ML estimates for known or invented materials (not calculations).

At the ML-HSE06 with spin-orbit coupling where it matters, averaged at 300 K, over all directions level, BeLaBaO3F (C2/m) shows a ⟨m_h*⟩ (HSE06) of 2.11 m_0.
According to ML-DFT (r2SCAN), Ra3P6O6N8 (Cc) has an effective mass of holes of 2.48 m_0.